Estimates from a network trained on simulations:

CaLa2Co9 (space group R-3m)
functional: ML-r²SCAN
resistivity scaling figure of merit ρλ for the best axis: 18.2 ×10⁻¹⁶ Ω m²